Estimates from a network trained on simulations for known or invented materials (not first-principles results)

Compound  Theory  Remark  Result
Fm-3m KI(110) on R-3 La4Ti3O12(0001)  ML-r2SCAN+rVV10 with HSE06 band edges  -  valence band offset Ev(KI) − Ev(La₄Ti₃O₁₂) 0.85 eV
AgGaSe₂(103) on top of LiBr(110)  ML-r2SCAN+rVV10 with HSE06 band edges  -  valence band offset Ev(AgGaSe₂) − Ev(LiBr) 1.88 eV
Ga₂AsP(100) [zincblende (110)] on top of SiC(110) (F-43m)  ML-r2SCAN+rVV10 with HSE06 band edges  -  valence band offset Ev(Ga₂AsP) − Ev(SiC) 1.08 eV
rhombohedral InSe(0001) on top of MnO₂(100)  ML-r2SCAN+rVV10 with HSE06 band edges  -  valence band offset Ev(InSe) − Ev(MnO₂) 1.47 eV
SnO(001) on top of RbNdSe₂(10-11)  ML-r2SCAN+rVV10 with HSE06 band edges  4f levels left out  valence band offset Ev(SnO) − Ev(RbNdSe₂) 1.13 eV
GaF₃(0001) on top of BeS(111)B  ML-r2SCAN+rVV10 with HSE06 band edges  -  valence band offset Ev(GaF₃) − Ev(BeS) -4.74 eV
Ca₂Ta₂O₇(110) on top of CuInS₂(101)  ML-r2SCAN+rVV10 with HSE06 band edges  -  valence band offset Ev(Ca₂Ta₂O₇) − Ev(CuInS₂) -1.16 eV
C2/m Y2Si2O7(010) on Pmna PdP2O6(010)  ML-r2SCAN+rVV10 with HSE06 band edges  -  valence band offset Ev(Y₂Si₂O₇) − Ev(PdP₂O₆) 1.02 eV
F-43m SiC(100) on P4/nmm BiOI(001)  ML-r2SCAN+rVV10 with HSE06 band edges  -  valence band offset Ev(SiC) − Ev(BiOI) 0.95 eV
TiCoSb(100) on top of Zr₃GeO₈(101), coincidence cell 2  ML-r2SCAN+rVV10 with HSE06 band edges  -  valence band offset Ev(TiCoSb) − Ev(Zr₃GeO₈) 3.26 eV
BP(100) on top of AgInO₂(01-12)  ML-r2SCAN+rVV10 with HSE06 band edges  -  valence band offset Ev(BP) − Ev(AgInO₂) 1.19 eV
RbMnF₃(111) on top of LaOF(001)  ML-r2SCAN+rVV10 with HSE06 band edges  -  valence band offset Ev(RbMnF₃) − Ev(LaOF) -0.11 eV